Surrogate-model predictions

Task: estimate the ML-predicted r2SCAN+rVV10 result for hexagonal NbN(10-10) grown on Os(0001).
Answer: work of separation 3 J/m²

Task: estimate the ML-predicted r2SCAN+rVV10 result for I-42d AgGaSe2(101) on Fm-3m PbS(110).
Answer: work of separation 0.5 J/m²

Q: What does ML-predicted r2SCAN+rVV10 give for NiB(111) grown on MgSiN2(100) (remark: this method failed a lab check: work of separation)?
A: The work of separation is 2.4 J/m².

Q: What does ML-predicted r2SCAN+rVV10 give for TaO2(110) grown on Ca3SiO(110) (remark: this method failed a lab check: work of separation)?
A: The work of separation is 1.9 J/m².